According to ML-r2SCAN+rVV10 with HSE06 band edges, tetragonal InGaP2(112) [zincblende (110)] on a cubic ScNiSb(110) substrate has a valence band discontinuity ΔEv (positive if higher in InGaP2) of -0.89 eV.